ML estimates (not first-principles results):

Formula  Space group  Method  Remark  Result
orthorhombic AlInN2(010) [wurtzite (10-10)]/tetragonal Cu2ZnGeSe4(001) stack  -  ML-r2SCAN+rVV10  this method failed a lab check  work of separation 1.13 J/m^2
R-3m KNdTe2(0001) on Fm-3m NaF(100)  -  ML-r2SCAN+rVV10 with HSE06 band edges  4f levels left out  barrier height for holes going from KNdTe2 to NaF 5.60 eV
AlIn3Mg6  P-3m1  ML-r²SCAN  -  intraband plasma frequency 7.25 eV
BiHf2P(21-30) surface  P6_3/mmc  ML-r²SCAN  -  work function Φ 3.87 eV